# Learned estimates of DFT results (not calculations)

Crystal; Theory; W_ad (unrelaxed) [J/m²]
monolayer BiOI supported on Ta(100); ML-r²SCAN+rVV10; 1.09
monolayer SnS supported on TiN(100); ML-r²SCAN+rVV10; 0.74
monolayer GaSe supported on TiS₂; ML-r²SCAN+rVV10; 0.25
monolayer SnS supported on RuO₂(110); ML-r²SCAN+rVV10; 1.90